# Neural-network predictions for real and hypothetical materials (not simulated directly)

SrZn2P2 (P-3m1), Ga on P's site
functional: ML-HSE06
remark: further charges may be stable
ε(0/1-) − Ev: 0.55 eV

R-3m Bi(0001) on P63/mmc YSF(0001)
functional: ML-r²SCAN+rVV10 with HSE06 band edges
remark: this method failed a lab check
electron Schottky barrier: 0.85 eV